Estimated by a model fitted to DFT

{"formula": "ceria (CeO₂)", "sg": "Fm-3m, no. 225", "case": "Nᵢ-Mo_{Ce} pair", "xc": "ML-estimated HSE06", "binding energy (positive if they attract) (Mo_Ce(+2) + N_i(+2) → Mo_Ce–N_i(+4)) [eV]": 0.1}
{"formula": "anatase TiO₂", "sg": "I4₁/amd, no. 141", "case": "Si_{O}-Be_{Ti} pair", "xc": "estimated HSE06", "remark": "shallow levels aren't counted", "transition level above valence band (0/-2) [eV]": 3.45}
{"formula": "zinc-blende ZnSe", "case": "Ta_{Zn}-Si_{Zn} pair", "xc": "estimated HSE06", "binding energy (positive if they attract) (between neutral defects) [eV]": 0.43}
{"formula": "diamond cubic Si", "sg": "Fd-3m, no. 227", "case": "Oᵢ-Niᵢ pair", "xc": "ML-estimated HSE06", "binding energy (positive if they attract) (Ni_i(0) + O_i(0) → Ni_i–O_i(0)) [eV]": 0.36}